A fitted model's guesses for known or invented materials (not simulated directly)

According to ML-r2SCAN with hybrid band edges, amorphous Zr0.6Si0.4Ti1.7 on GaN (remark: a learned potential made the glass; this method failed a lab check) has a CBO (insulator minus the semiconductor) of 0.78 eV.

At the ML-hybrid DFT (HSE06) level, I on O's site in Li2PdO2 in Immm (remark: further charges may be stable) shows a (1+/0) CTL above the VBM of 2.19 eV.

At the ML-r2SCAN+D3 level, Sb31Se69 glass (at.%) (remark: a learned potential made the glass) shows a formation energy per atom (ΔE_f) of -0.10 eV per atom.

At the ML-HSE06 + spin-orbit coupling level, Al0.4375Ga0.5625As0.4375P0.5625/Al0.875Ga0.125As on GaP(001) (remark: this method failed a lab check) shows a conduction-band offset (second layer minus the first layer) of -0.21 eV.